Values estimated by a neural network for known or invented materials (not first-principles results):

ML-r²SCAN run on LuLiMo2O8 (P-1) finished: valence-band hole effective mass = 5.4 m₀
ML-r2SCAN+rVV10 run on ZnCr2H36C36O3 (C2) finished: valence-band hole effective mass = 29.5 m₀